Surrogate-model predictions

compound; method; remark; work of separation [J/m²]
P3121 IrGe4(10-10) on Pm-3m LaMg(100); estimated r²SCAN+rVV10; -; 2.9
orthorhombic Ni3B(010) deposited on orthorhombic Zr3AlN(021); estimated r²SCAN+rVV10; -; 4.97
monoclinic TaSe3(001) deposited on B1 MgO(100); estimated r²SCAN+rVV10; this method failed a lab check: work of separation; 0.37
trigonal SiTe2(0001) deposited on cubic LaTe(100); estimated r²SCAN+rVV10; -; 1.52